These calculated values have been blurred a little, so none is exact

With approximate DFT-HSE06, we obtain for Y migration by the vacancy mechanism in SnO2 [P42/mnm] (rutile, on Sn's site, paired with a vacancy of Sn, charge -5) (remark: r2SCAN's barrier changed by -0.40 eV from the smaller supercell to the larger, so it may not be converged in the cell's size; The guest and the vacancy have formal charges of one sign, so they may repel, and be kept together only by the definition) a migration barrier (in all three dimensions) of 2.36 eV.

Calculations on interstitial As (As_i) diffusion in wurtzite ZnO (q=+3) with approximate DFT-r2SCAN (remark: In r2SCAN a form with the displaced host atom further from the guest, or the host further rearranged, lies up to 0.4 eV below the lowest compact form) yield a migration barrier (within the (0 0 1) plane) of 0.9 eV.

With approximate DFT-HSE06, we obtain for Be on In's site next to Zn on In's site in zinc-blende InP [F-43m] (remark: the host may rearrange around Be_In–Zn_In(0)) a binding energy (positive if they attract) (Be_In(-1) + Zn_In(-1) + 2 h⁺ → Be_In–Zn_In(0)) of 0.38 eV.

Calculations on a Cl_C-Si_C pair in 4H-SiC [P6_3mc] with approximate DFT-HSE06 yield a binding energy (positive if they attract) (Cl_C(+2) + Si_C(0) → Cl_C–Si_C(+2)) of 0.03 eV.

With approximate DFT-HSE06, we obtain for a C_O-Sr_Zr pair in monoclinic ZrO2 (remark: C_O–Sr_Zr(+4) is lower with its parts further apart; the host may rearrange around C_O–Sr_Zr(+4); C_O–Sr_Zr(+4) may not be converged) a transition level above valence band (+4/+2) of 2.35 eV.

Calculations on a S_O-Na_i pair in alpha-quartz SiO2 with approximate DFT-HSE06 yield a binding energy (positive if they attract) (between neutral defects) of 0.76 eV.

With approximate DFT-HSE06, we obtain for a V_N-V_Si pair in sinoite (Si2N2O) (remark: v_N–v_Si can rearrange into a lower defect; v_N(0) can rearrange into a lower defect; v_N can rearrange into a lower defect; v_Si can rearrange into a lower defect) a binding energy (positive if they attract) (between neutral defects) of 4.81 eV.

Calculations on a La_Hf-Si_Hf pair in hafnon (HfSiO4) with approximate DFT-HSE06 yield a transition level above valence band (-1/-2) of 5.81 eV.

Calculations on an Al_Si-H_i pair in ZrSiO4 [I4_1/amd] with approximate DFT-HSE06 yield a binding energy (positive if they attract) (Fermi level at the valence band's top) of 0.36 eV.

Calculations on a C_N-Zn_Al pair in 2H-AlN with approximate DFT-HSE06 yield a binding energy (positive if they attract) (C_N(0) + Zn_Al(0) → C_N–Zn_Al(0)) of 1.26 eV.

With approximate DFT-HSE06, we obtain for B on Ga's site next to interstitial N in wurtzite GaN [P63mc] a transition level below conduction band (+1/0) of 1.31 eV.

With approximate DFT-HSE06, we obtain for a N_O-Si_Hf pair in ferroelectric orthorhombic HfO2 a binding energy (positive if they attract) (between neutral defects) of 1.2 eV.